Machine-learning estimates, not calculations

R-3c GaF3(01-12) on Fm-3m K2Te(110) | estimated r2SCAN+rVV10 | work of separation: 0.56 J/m²
bcc Na(100) on top of fluorite-type NiSi2(110) | estimated r2SCAN+rVV10 | work of separation: 1.26 J/m²
cubic YPt3(100) on top of cubic ZnGa2O4(100) | estimated r2SCAN+rVV10 (remark: this method failed a lab check: work of separation) | work of separation: 2.47 J/m²
rhombohedral PdCoO2(0001) on top of cubic Si(111) | estimated r2SCAN+rVV10 (remark: this method failed a lab check: work of separation) | work of separation: 4.61 J/m²
cubic YZn(110) on top of rhombohedral RbTmS2(10-14) | estimated r2SCAN+rVV10 (remark: this method failed a lab check: work of separation) | work of separation: 1.29 J/m²
Pm-3m PrCd(110) on P63mc GaN(11-20) | estimated r2SCAN+rVV10 (remark: this method failed a lab check: work of separation) | work of separation: 2.03 J/m²
P-3m1 Sc2C(10-10) on Pnma Cr3C(010) | estimated r2SCAN+rVV10 | work of separation: 3.66 J/m²
Im-3m K(100) on Imm2 Cu2SnTe3(101) | estimated r2SCAN+rVV10 | work of separation: 0.94 J/m²
orthorhombic MoP2(111) on top of rhombohedral RbLaO2(0001) | estimated r2SCAN+rVV10 (remark: this method failed a lab check: work of separation) | work of separation: 0.39 J/m²
cubic ZrMo2(111) on top of corundum-type Mg4Nb2O9(0001) | estimated r2SCAN+rVV10 (remark: this method failed a lab check: work of separation) | work of separation: 2.49 J/m²
Co(0001) bonded to V-terminated V2AlC(0001) | estimated r2SCAN+rVV10 (remark: this method has passed no lab check, and failed one on pairs that react) | work of separation: 5.19 J/m²
orthorhombic NiGe(101) on top of AlB2-type ThNi2(0001) | estimated r2SCAN+rVV10 | work of separation: 3.82 J/m²